These calculated values have been blurred a little, so none is exact

formula & symmetry & case & functional & remark & result \\
\hline
4H-SiC & - & complex of sulfur in place of one carbon atom and sulfur substituting for carbon & approximate HSE06 & - & thermodynamic +1/0 level above the valence band 2.31 eV \\
zinc-blende GaAs & - & complex of copper replacing a gallium atom and tin substituting for gallium & approximate HSE06 & at or just beyond a band edge in HSE06 & energy of the +1/0 transition above the valence band top -0.24 eV \\
wurtzite GaN & - & C on N's site next to P on N's site & approximate HSE06 & - & transition level above valence band (0/-1) 1.28 eV \\
monoclinic HfO2 & - & single O vacancy and Sc occupying one Hf site on neighbouring sites & approximate HSE06 & at or just beyond a band edge in HSE06 & -2/-3 charge-state transition energy above the VBM 5.49 eV \\
wurtzite AlN & - & nearest-neighbor pair of substitutional S on the N sublattice and a Ca atom occupying an Al site & approximate HSE06 & - & E(+1/0) − E_VBM 0.98 eV \\
monoclinic ZrO2 & P21/c & Ti atom occupying a Zr site & approximate HSE06 & - & (+1/0) level measured from the valence band maximum 0.52 eV \\
α-quartz SiO2 & P3221 & substitutional C on the O site immediately neighbouring one Li atom in an interstitial position & approximate HSE06 & the host may rearrange around C_O–Li_i(+3); C_O–Li_i(+3) may not be converged; C_O–Li_i(+1) is lower with its parts further apart & ε(+3/+1) − E_V 1.51 eV \\
silicon & - & substitutional Au on the Si site directly beside a single Si interstitial & approximate HSE06 & Au_Si–Si_i(+1) has rearranged away from the named sites & transition level for +1/-1 relative to the VBM 0.96 eV \\
Hf0.5Zr0.5O2 in hafnia's polar orthorhombic form, with Hf and Zr in alternate (001) planes & - & nearest-neighbour configuration of substitutional Ga on the Hf site and a single Ta atom replacing Hf & approximate HSE06 & - & position of the +1/0 level above the VBM 0.67 eV \\
rutile SnO2 & - & substitutional Nb on the Sn site directly beside an empty O lattice site & approximate HSE06 & at or just beyond a band edge in HSE06 & E(+1/0) − E_VBM 2.91 eV \\
rhombohedral LaAlO3 & - & Si on the Al sublattice directly beside a single La vacancy & approximate HSE06 & at or just beyond a band edge in HSE06 & location of ε(-2/-4) above the valence band edge 5.74 eV \\
β-Si3N4 & P63/m & V_Si-H_i pair & approximate HSE06 & the host may rearrange around v_Si–H_i(0); the host may rearrange around v_Si–H_i(-1) & transition level above valence band (0/-1) 1.22 eV \\